Surrogate-model predictions for known or invented materials (not calculations):

Fe4B (Pm-3m, cubic) by ML-DFT (r2SCAN) => average interband ε₂ between 800 and 2500 nm 38
NbZn2Ga (Cmcm, orthorhombic) by ML-DFT (r2SCAN) => average interband ε₂ between 800 and 2500 nm 22
CaGa5Ag2SnRh4 (I4/mmm) by ML-DFT (r2SCAN) => average interband ε₂ between 800 and 2500 nm 39
Ta3Al3Co3Pt7 (P-6m2, hexagonal) by ML-DFT (r2SCAN) => average interband ε₂ between 800 and 2500 nm 33
MnNb4Ni2B2C4 (Pm-3m) by ML-DFT (r2SCAN) => average interband ε₂ between 800 and 2500 nm 40
BaRhTe (P-6m2, hexagonal) by ML-r2SCAN+rVV10 => average interband ε₂ between 800 and 2500 nm 6
Sc3Ni12Ga (P4/mmm) by ML-DFT (r2SCAN) => average interband ε₂ between 800 and 2500 nm 39
YScTaMnIr2Rh2 (Amm2, orthorhombic) by ML-DFT (r2SCAN) => average interband ε₂ between 800 and 2500 nm 40